Machine-learning estimates, not calculations

At the ML-r²SCAN+rVV10 level, body-centered tetragonal indium(101) grown on α-W(100) shows a W_sep of 3.56 J/m^2.
At the ML-r²SCAN+rVV10 level, α-Ta(111) grown on cubic SrHg(110) shows a W_sep of 2.11 J/m^2.
According to ML-r²SCAN+rVV10, Fm-3m Cu(111) on I4/mmm HfH2(112) has a W_sep of 2.61 J/m^2.
At the ML-r²SCAN+rVV10 level, fcc platinum(100) grown on titanium dioxide (101) (P42/mnm) (remark: this method failed a lab check: work of separation) shows a W_sep of 1.6 J/m^2.